compound	space group	case	theory	remark	result
Y	Fm-3m	dilute Pd solute	ML-r²SCAN	-	dissolution energy from the elemental solute -1.04 eV
mazorite (barium orthophosphate)	-	Cl_O	ML-HSE06	further charges may be stable	(1+/0) CTL above the VBM 4.69 eV
Al3Ga2GePt3	Pmmn, No. 59	-	ML-r²SCAN	-	ΔHf -0.77 eV atom⁻¹
Si0.25Ge0.75/Si0.3125Ge0.625Sn0.0625 on Si(001)	-	-	ML-HSE06 with spin–orbit coupling	this method failed a lab check	CBO (Si0.3125Ge0.625Sn0.0625 relative to Si0.25Ge0.75) -0.06 eV